Predictions of a model fitted to DFT

ML-r2SCAN predicts that Ba$_7$Sr$_8$BeP$_8$O$_4$ in C2 (remark: without LO-TO splitting) has a highest Γ-point phonon frequency of 610 cm^-1.
ML-r2SCAN predicts that KHfGe$_7$BrO$_{19}$ in C2/m has an incompressibility of 83 GPa.